Machine-learning estimates for materials that may not exist (not calculations):

We ran ML-r²SCAN+rVV10 on TiN(001) on MoC(10−11) (tungsten carbide structure) and found that its vertical distance across the interface is 2.20 Å.